Surrogate-model predictions

Compound, Theory, Remark, Ideal work of separation [J m-2]
Ni₃S₂(101̄1) deposited on Li₃Sb(100), ML-predicted r²SCAN+rVV10, this method failed a lab check: work of separation, 1.11
RuO₂(100) deposited on NbRh₃(110), ML-predicted r²SCAN+rVV10, -, 3.5
NbIr(101) deposited on α-W(110), ML-predicted r²SCAN+rVV10, -, 5.32
RuO₂(100) deposited on TaB₂(101̄1), ML-predicted r²SCAN+rVV10, -, 2.88